Q: What does ML-HSE06 with spin–orbit coupling give for an InGaAs (In content 25%)/In0.375Al0.3125Ga0.3125P heterostructure, pseudomorphic on InP(001) (remark: this method failed a lab check)?
A: The barrier height for holes going from In0.25Ga0.75As to In0.375Al0.3125Ga0.3125P is 0.45 eV.